crystal & symmetry & system & functional & migration energy [eV] \\
\hline
SrSc$_{4}$O$_{7}$ & No. 15 & strontium interstitial migration, ion charge: 2, path: the easiest & ML-r²SCAN on a learned potential's paths & 0.9 \\